Values estimated by a neural network (not calculations)

ML-r2SCAN+rVV10 run on Sc2SnSe4 in Pnma, at 300 K finished: phonon thermal conductivity parallel to c = 0.77 W/(m K)